ML-HSE06 predicts that Lu$_{6}$Zn$_{6}$WO$_{18}$ (space group R$\bar{3}$m) has a predicted electronic band gap of 3.62 eV.
ML-HSE06 predicts that LiNiCo$_{2}$O$_{4}$ (space group Imma) has a predicted electronic band gap of 1.74 eV.